Estimated by a model fitted to DFT

Task: estimate the ML-r²SCAN+rVV10 result for Ag3Sn(001) [Pmmn] on top of Ta2Ni(110) [I4/mcm].
Answer: work of separation 3.27 J/m²

Q: What does ML-r²SCAN+rVV10 give for Fm-3m Ir2P(111) on Fm-3m Pd(100)?
A: The work of separation is 3.62 J/m².

Task: estimate the ML-r²SCAN+rVV10 result for I4/mcm Ni2B(211) on Fm-3m MgS(100) (remark: this method failed a lab check: work of separation).
Answer: work of separation 1.21 J/m²

Q: What does ML-r²SCAN+rVV10 give for Ga2Se3(010) [Cc] on top of MoO3(100) [Pnma]?
A: The work of separation is 0.29 J/m².

Task: estimate the ML-r²SCAN+rVV10 result for P4/mmm TaRu(111) on P42/mnm IrO2(110).
Answer: work of separation 4.52 J/m²

Task: estimate the ML-r²SCAN+rVV10 result for Pm-3n Nb3Pt(110) on P-62m Pd2Si(10-10).
Answer: work of separation 4.16 J/m²

Task: estimate the ML-r²SCAN+rVV10 result for YGe(010) [Cmcm] on top of InSb(100) [F-43m] (remark: this method failed a lab check: work of separation).
Answer: work of separation 1.31 J/m²

Task: estimate the ML-r²SCAN+rVV10 result for Ti3AlC(111) [Pm-3m] on top of Ni3S2(01-12) [R32].
Answer: work of separation 3.59 J/m²

Task: estimate the ML-r²SCAN+rVV10 result for Pm-3m ErMg(100) on I4/mcm SrS2(001) (remark: this method failed a lab check: work of separation).
Answer: work of separation 3.12 J/m²

Q: What does ML-r²SCAN+rVV10 give for Zr3O(10-11) [R-3c] on top of BaMoO3(100) [Pm-3m]?
A: The work of separation is 3.06 J/m².

Q: What does ML-r²SCAN+rVV10 give for R-3m Ca2AsI(10-14) on F-43m ScNiBi(100)?
A: The work of separation is 1.44 J/m².

Q: What does ML-r²SCAN+rVV10 give for Bi2O2Se(112) [I4/mmm] on top of MnTe(10-10) [P63/mmc]?
A: The work of separation is 0.46 J/m².

Task: estimate the ML-r²SCAN+rVV10 result for HfH2(101) [I4/mmm] on top of FeAs2(010) [Pnnm] (remark: this method failed a lab check: work of separation).
Answer: work of separation 2 J/m²

Task: estimate the ML-r²SCAN+rVV10 result for SmRh(110) [Pm-3m] on top of Ga2O3(01-12) [R-3c] (remark: this method failed a lab check: work of separation).
Answer: work of separation 2.48 J/m²

Task: estimate the ML-r²SCAN+rVV10 result for Sc2C(01-11) [P-3m1] on top of NiSi(011) [Pnma].
Answer: work of separation 3.03 J/m²

Q: What does ML-r²SCAN+rVV10 give for Sn(100) [I41/amd] on top of CoGe(001) [C2/m]?
A: The work of separation is 2.61 J/m².

Task: estimate the ML-r²SCAN+rVV10 result for R-3m B13C2(01-15) on P4/nmm PbClF(001) (remark: this method failed a lab check: work of separation).
Answer: work of separation 0.85 J/m²

Task: estimate the ML-r²SCAN+rVV10 result for F-43m InP(110) on C2/m BiSe2(100).
Answer: work of separation 0.88 J/m²

Q: What does ML-r²SCAN+rVV10 give for P-3m1 Er2O2Se(0001) on R-3c InF3(0001)?
A: The work of separation is 1.05 J/m².

Task: estimate the ML-r²SCAN+rVV10 result for Th(111) [Fm-3m] on top of AgYTe2(100) [P-421m] (remark: this method failed a lab check: work of separation).
Answer: work of separation 1.54 J/m²

Task: estimate the ML-r²SCAN+rVV10 result for FeAl3Si2(001) [Pbcn] on top of MoO3(100) [Pnma] (remark: this method failed a lab check: work of separation).
Answer: work of separation 2.73 J/m²

Task: estimate the ML-r²SCAN+rVV10 result for PtO2(100) [Pnnm] on top of SrHCl(001) [P4/nmm].
Answer: work of separation 0.56 J/m²

Task: estimate the ML-r²SCAN+rVV10 result for P6/mmm ScB2(11-20) on P2/c Lu2WO6(100) (remark: this method failed a lab check: work of separation).
Answer: work of separation 2 J/m²

Task: estimate the ML-r²SCAN+rVV10 result for LaCd(111) [Pm-3m] on top of SiO2(10-10) [P3221] (remark: this method failed a lab check: work of separation).
Answer: work of separation 3.24 J/m²